Properties predicted by machine learning for possibly hypothetical materials (not first-principles results)

Calculations on GaPdTm(100) (Pnma) with ML-r2SCAN yield a work function Φ of 2.90 eV.
With ML-r2SCAN, we obtain for CCl₃F₃Pb(100) (P2₁/c) a surface energy of 0.10 J m⁻².
With ML-r2SCAN with HSE06 band edges, we obtain for Cl on O's site in In3AlO6 (R-3) (remark: further charges may be stable) a transition level ε(0/+) measured from the VBM of 3.33 eV.
Calculations on the Zn–Au antisite pair in AuLaYZn (P4mm) (charge: 0) with ML-r2SCAN yield a site-exchange energy for two neighboring atoms of -0.03 eV.
With ML-r2SCAN, we obtain for HfO₁₂Si₄Sn (C2/c) an effective mass (holes) of 6.8 mₑ.
Calculations on AlCoSc (F-43m) with ML-r2SCAN yield a shear modulus μ of 35.8 GPa.
With an ML model of a dielectric-dependent hybrid + spin-orbit coupling, we obtain for YScO₃/LaAlO₃ (substrate: Ba₀.₅Pb₀.₅HfO₃(001)) (remark: this method failed a lab check) a ΔE_v (YScO₃ relative to LaAlO₃) of -0.12 eV.
With ML-r2SCAN+rVV10 with HSE06 band edges, we obtain for a NaMgAs(101) [P4/nmm]/BaSnO₃(110) [Pm-3m] stack a ΔE_v (NaMgAs relative to BaSnO₃) of 2.81 eV.
Calculations on CdH₅K₂Rb(01-12) (R3) with ML-r2SCAN yield a surface energy of 0.23 J m⁻².
Calculations on BaTiO₃/CaZr₀.₇₅Ti₀.₂₅O₃ (substrate: Ba₀.₅Pb₀.₅TiO₃(001)) with an ML model of a dielectric-dependent hybrid + spin-orbit coupling (remark: this method failed a lab check) yield a ΔE_c (CaZr₀.₇₅Ti₀.₂₅O₃ relative to BaTiO₃) of 1.10 eV.
With ML-PBEsol, we obtain for Ca₆Ga₅Mg(221) (Cmmm) a work function Φ of 3.12 eV.
Calculations on FeSi-type RhSn(100) with ML-r2SCAN yield a surface energy of 1.07 J m⁻².
Calculations on an aluminum dopant on a tin site in O₃SnZn (R-3) with ML-HSE06 (remark: further charges may be stable) yield a transition level ε(0/+) measured from the VBM of 0.45 eV.
With ML-r2SCAN+rVV10 with HSE06 band edges, we obtain for monolayer WSe2 on Ni(111) (remark: this method failed a lab check) a Schottky barrier height for electrons of 0.83 eV.
With ML-r2SCAN+U, we obtain for Cu₂O₁₃SrW₂Y₄ (R-3m) an effective mass of electrons of 2.05 mₑ.
Calculations on Sc₃In/GaAs(001) with ML-r2SCAN with HSE06 band edges (remark: this method failed a lab check) yield a Schottky barrier height for electrons of 0.27 eV.
Calculations on a neutral S vacancy in BaNd2S4 (Pnma) (S-rich) with ML-r2SCAN+rVV10 yield a formation energy E_f of 4.52 eV.
Calculations on La₃O₁₄Sb₃V₂(0001) (R-3m) (from the bulk band edges) with ML-HSE06 yield an IP of 5.09 eV.
With ML-r2SCAN, we obtain for Ni₂TaTiV₂ (Cmm2) a shear modulus μ of 80 GPa.
With ML-DD-r2SCANH with spin-orbit coupling, we obtain for In₂MgP₄Sn (I-4) a predicted E_g of 1.84 eV.
Calculations on CuGaS₂(110) [I-42d] with a ZrGe(010) [Pnma] overlayer with ML-r2SCAN+rVV10 (remark: this method failed a lab check) yield a work of separation of 1.40 J m⁻².
Calculations on the (01-11) surface of Cu15Te8 (P3m1) with ML-r2SCAN yield a surface energy of 0.26 J m⁻².
Calculations on Y2Pt4SnGe3 (P-4m2) with ML-r2SCAN yield a shear modulus μ of 25.8 GPa.
With ML-r2SCAN+U, we obtain for Bi₃CaFe₃HfO₁₂ (R3) (remark: without LO-TO splitting) a highest Γ-point phonon frequency of 727 cm-1.